Output of a DFT surrogate for known or invented materials (not simulated directly).

KZr2 intermetallic in Imma, orthorhombic, (121) surface plane by ML-r²SCAN → work function 2.49 eV
Sc5Si3 on c-BN(001) by ML-r2SCAN with HSE06 band edges (remark: this method failed a lab check) → electron barrier 3.20 eV
LiAuIn intermetallic in Cmcm, orthorhombic, (001) surface plane by ML-r²SCAN → surface energy 0.76 J/m²
PdAl2S4 in I-42d by ML-r2SCAN0 → static permittivity 7.3
Ta3Ga intermetallic in P42/n, tetragonal by ML-r2SCAN, quasi-harmonic to first order → mean linear thermal expansion at 300 K by r2SCAN 6.5 10⁻⁶/K
molybdenum telluride MoTe2 in R3m, rhombohedral, N(Te) defect by ML-r2SCAN+rVV10 with HSE06 band edges (remark: further charges may be stable) → transition level above valence band (0/-1) 0.40 eV
Ba2Nb3IO12 in P21, monoclinic by ML-r2SCAN and HSE06 → electronic permittivity 4.14
a-Ti0.64Ta0.28Ba0.08O2.06 by ML-r2SCAN+rVV10 (remark: a learned potential made the glass) → density 5.39 g/cm³
amorphous Ba30In51Se19 by ML-r2SCAN+rVV10 (remark: a learned potential made the glass) → formation energy -0.75 eV/atom
terbium chromium oxide TbCrO4 in I4122, tetragonal by ML-r2SCAN+U (remark: without LO-TO splitting) → top optical phonon 891 cm⁻¹
Li3Zn2SbO6 in C2/m, monoclinic, W(Sb) defect, at the defect's most favorable μ limit by ML-r2SCAN with HSE06 band edges (remark: further charges may be stable) → formation energy with Fermi level in mid gap 0.69 eV
Co3In2Al2 intermetallic in Immm, orthorhombic, (114) surface plane by ML-r²SCAN → surface energy 1.39 J/m²